Learned estimates of DFT results for known or invented materials.

an ML model of the study of adsorption in HSE06+D4 (starting from r²SCAN+rVV10's structures) predicts that the (100) facet of Er3Si11Ni20 (P-4) has an adsorption energy ΔE_S calculated with HSE06+D4 of -2.69 eV.
an ML model of the study of adsorption in HSE06 (starting from r²SCAN+rVV10's structures) gives the (10-10) facet of VNaF3 (P6_3/mmc) a ΔE_ads(CO) at the HSE06 level of -0.53 eV.
ML-DFT (r2SCAN) predicts that the (10-12) facet of TeO3 (P6_322) has an adsorption energy E_ads of H at the r2SCAN level of -2.03 eV.
ML-RPBE gives the (001) facet of K2H2S (I4/mmm) an energy of adsorption of CO (GGA-RPBE) of -0.13 eV.
an ML model of the study of adsorption in HSE06 (starting from r²SCAN's structures) gives the (110) facet of Pt2Sn15Mg4Y11 (Imma) a H adsorption energy (HSE06) of -0.62 eV.
an ML model of the study of adsorption in HSE06+D4 (starting from r²SCAN's structures) predicts that the (211) facet of AgIrHf2 (Fm-3m) has a HSE06-D4 adsorption energy of CO of -2.62 eV.
ML-DFT (r2SCAN) predicts that the (100) surface of Sc7MgN8 (Fm-3m) has an adsorption energy E_ads of H at the r2SCAN level of -1.70 eV.
ML-RPBE predicts that the (132) facet of MnCo10Sb4Al5 (I4/m) has a H adsorption energy (RPBE) of -0.56 eV.
an ML model of the study of adsorption in HSE06 (starting from r²SCAN's structures) gives the (11-3) facet of ErMgNi3As4Pd3 (C2/m) a ΔE_ads(CO) at the HSE06 level of -1.42 eV.
an ML model of the study of adsorption in HSE06 (starting from r²SCAN's structures) predicts that the (11-20) facet of VTiCAs (P6_3mc) has a ΔE_ads(CO) at the HSE06 level of -1.69 eV.
an ML model of the study of adsorption in HSE06 (starting from r²SCAN's structures) gives the (01-15) facet of Bi2Pt3 (R32) a N adsorption energy (HSE06) of 1.53 eV.
ML-DFT (r2SCAN) gives the (210) facet of PtMgSr2O6 (Fm-3m) a r²SCAN adsorption energy of OOH of 3.21 eV.
ML-DFT (r2SCAN) predicts that the (001) facet of GaNb5C2 (Immm) has an adsorption energy E_ads of H at the r2SCAN level of -1.12 eV.
ML-BEEF-vdW, on RPBE's structures gives the (100) facet of TaTmC2 (Pnma) a H adsorption energy (BEEF-vdW) of -0.91 eV.
ML-DFT (r2SCAN) gives the (112) surface of PtPb4 (Ccce) a r²SCAN adsorption energy of OH of 0.04 eV.
ML-RPBE predicts that the (101) facet of SnPdY (Pnma) has an energy of adsorption of OH (GGA-RPBE) of -1.53 eV.
ML-DFT (r2SCAN) gives the (100) facet of Co5WSc2B2 (P4/mbm) a r²SCAN adsorption energy of NH3 of -1.33 eV.
ML-RPBE gives the (10-12) facet of IrBi2In3Sr3 (P6_3/mmc) an energy of adsorption of CH3 (GGA-RPBE) of 0.66 eV.
ML-RPBE gives the (010) facet of MgLi14F16 (Ama2) a H adsorption energy (RPBE) of 1.63 eV.
ML-DFT (r2SCAN) predicts that the (201) facet of Y3TaB4 (Cmmm) has an adsorption energy E_ads of F at the r2SCAN level of -3.25 eV.
ML-RPBE gives the (201) facet of PdCo2V2 (P4/mbm) a C adsorption energy (RPBE) of 1.47 eV.
ML-DFT (r2SCAN) gives the (10-1) facet of AuCa3Ge3 (C2/m) an adsorption energy E_ads of S at the r2SCAN level of -2.06 eV.
ML-RPBE gives the (110) facet of AlV3C (Pm-3m) a N adsorption energy (RPBE) of -2.18 eV.
ML-DFT (r2SCAN) predicts that the (110) surface of La2PdCu (Amm2) has an adsorption energy E_ads of F at the r2SCAN level of -2.95 eV.
ML-RPBE gives the (110) facet of Zr2Cu3Sr (Cmmm) a H adsorption energy (RPBE) of -0.69 eV.
ML-RPBE gives the (10-14) facet of Pt3Mg2Ge (R-3m) a S adsorption energy (RPBE) of -1.24 eV.
ML-DFT (r2SCAN) predicts that the (10-10) facet of LaCrSn4GePt3 (P6_3/mmc) has an adsorption energy E_ads of H at the r2SCAN level of -0.34 eV.
an ML model of the study of adsorption in HSE06+D4 (starting from r²SCAN's structures) gives the (001) facet of Au11AgCu10Pd2 (P-4m2) an adsorption energy ΔE_H calculated with HSE06+D4 of 0.11 eV.
ML-RPBE predicts that the (210) facet of InZn3Ag6 (P2_1/m) has an energy of adsorption of OH (GGA-RPBE) of 0.15 eV.
ML-RPBE predicts that the (001) facet of Pb3Mn12Hf (P4/mmm) has an energy of adsorption of OH (GGA-RPBE) of -0.83 eV.
ML-DFT (r2SCAN) predicts that the (100) facet of Bi7Cd2ScSe14 (Cm) has an adsorption energy E_ads of H at the r2SCAN level of 0.67 eV.
ML-DFT (r2SCAN) gives the (001) facet of Ta2W (Fmmm) an adsorption energy E_ads of O at the r2SCAN level of -2.63 eV.